ML-DFT-r2SCAN predicts that Ca3MgHf3PbO12 in R3 has a crystal density of 7.05 g/cm^3.
ML-r2SCAN+U predicts that Ca3Mn2CoO9 in P-3m1 has a D(EF) of 0.167 per eV per atom.
ML-DFT-r2SCAN gives lanthanum yttrium oxide (LaYO3) in C2/c a Δn of 0.038.
ML-r2SCAN+rVV10 predicts that Re3H9Fe3NO14Te3 in Cc has a stiffness coefficient c11 of 98 GPa.
ML-DFT-r2SCAN gives HfPt9Sn2 in P4/mmm an E_coh with spin-orbit coupling of 5.48 eV/atom.
ML-DFT-r2SCAN predicts that CoPd2ZrO6 in Cmc21 has a predicted minimum direct energy gap of 0.40 eV.
ML-r2SCAN shifted to the HSE06 gap gives Mg15ZrSi16O48 in Cmm2 an absorption threshold for vertical transitions at α = 10 μm⁻¹ of 4.79 eV.
ML-DFT-r2SCAN predicts that K5TaO5 in C2/c has a maximum polar LO phonon wavenumber of 746 cm-1.